Estimates, from a fitted model

Columns: ML-estimated fundamental band gap [eV]; ML-estimated dielectric constant; ML-estimated room-temperature thermal conductivity [W/mK]; ML-estimated Debye temperature [kelvins]
Pr0.9Nd0.1PNb2O8 is 3.66, 25.0, 1.69, 420
Ge0.23Sn0.77Sb4Se7 is 0.81, 126, 0.69, 190
Bi1.6Sb0.4Te1.36O1.64 is 0.41, 125, 0.83, 180
AgH8C2N4ClO2 is 4.09, 5.4, 0.80, 260
Pb3Se4 is 0.51, 65, 1.34, 150
Hf0.5Ti0.5SiO4 is 4.56, 12.8, 6.9, 650
K6Co(WO5)2 is 2.68, 8.5, 1.45, 270
LiAl5Se8 is 3.34, 8.4, 2.40, 260
Tm2Sc3Al7CuO19 is 3.52, 13.8, 4.17, 670
CsK0.92Rb0.08MoP2O9 is 2.77, 8.4, 1.65, 300
VBr3O is 1.68, 5.7, 0.89, 140
KYbO2 (R-3m) is 4.44, 13.0, 4.32, 370
NaInIr2O6 is 0.39, 14.7, 4.82, 370
RbB5PbO9 is 3.13, 9.8, 2.40, 360
Rb0.92Sr0.08NbSe2O7 is 3.95, 22.0, 1.29, 290
NaSmSiO4 is 6.19, 11.2, 2.06, 470